Surrogate-model predictions

monoclinic HfO2, Fe on Hf's site next to Sn on Hf's site by ML-predicted HSE06 (remark: shallow levels aren't counted) => -1/-2 level, VBM-referenced 3.36 eV